Estimated by a model fitted to DFT

According to ML-estimated HSE, Y on Hf's site next to interstitial Li in monoclinic HfO2 (space group P21/c) (remark: shallow levels aren't counted) has a trap level Et − Ev (+1/0) of 0.28 eV.